Predictions of a model fitted to DFT for known or invented materials (not calculations):

Ga2Pt5Sc (#123) by ML-DFT (r2SCAN) → Drude plasma energy ħΩ_p 3.89 eV
TaAm2CrO6 (#12) by ML-r²SCAN+U → estimated band gap Eg 0.00 eV
Sr4SeO4Te(110) slab (#198) by ML-DFT (r2SCAN) → E_vac − E_VBM 4.08 eV
U2GaAsPd2Pt2 (Amm2) by ML-DFT (r2SCAN) → shear modulus 41.8 GPa
Ir2Co3(100) slab (#123) by ML-DFT (r2SCAN) → E_surf 2.53 J m⁻²
Ba2NiWO6 (I4/m), (100) surface by ML-DFT (r2SCAN) → E_vac − E_VBM 5.57 eV
GaInMgSe4 (#82) by ML-DFT (r2SCAN) → isotopically pure average lattice thermal conductivity at room temperature (r2SCAN, BTE) 5.5 W m⁻¹ K⁻¹
Zr2PbBa3O9(10-12) slab (#164), from the bulk band edges by ML-DFT (r2SCAN) → E_vac − E_VBM 6.10 eV
YNbGe3 (P63/mmc), (10-10) surface by ML-r²SCAN+rVV10 → E_surf 1.39 J m⁻²
PtSnGa2O4F2 (#2) by ML-hybrid DFT (HSE06) → estimated band gap Eg 1.34 eV
PdRh9Nb2 (#123) by ML-DFT (r2SCAN) → estimated band gap Eg 0.00 eV
As2S3 (#14), v_As× defect, As-rich by ML-r²SCAN+rVV10 → formation energy 1.77 eV